1. ZnSeTe (56.25% Te)–Cd0.5Mg0.5S0.3125Se0.3125Te0.375 heterointerface, pseudomorphic on GaSb(001): ML-HSE06 + spin-orbit coupling (remark: this method failed a lab check) barrier height for electrons going from ZnSe0.4375Te0.5625 to Cd0.5Mg0.5S0.3125Se0.3125Te0.375 -0.24 eV
2. Al0.75Ga0.25As0.3125Sb0.6875–AlGaSb (75% Al) heterointerface, pseudomorphic on GaSb(001): ML-HSE06 + spin-orbit coupling (remark: this method failed a lab check) barrier height for electrons going from Al0.75Ga0.25As0.3125Sb0.6875 to Al0.75Ga0.25Sb 0.17 eV
3. germanium–Hg0.375Zn0.5Cd0.125S heterointerface, pseudomorphic on ZnS0.9375Se0.0625(001): ML-HSE06 + spin-orbit coupling (remark: this method failed a lab check) barrier height for electrons going from Ge to Hg0.375Zn0.5Cd0.125S -0.51 eV
4. AlAs0.4375P0.0625Sb0.5–In0.25Al0.375Ga0.375As heterointerface, pseudomorphic on In0.125Ga0.875As(001): ML-HSE06 + spin-orbit coupling (remark: this method failed a lab check) barrier height for electrons going from AlAs0.4375P0.0625Sb0.5 to In0.25Al0.375Ga0.375As -0.07 eV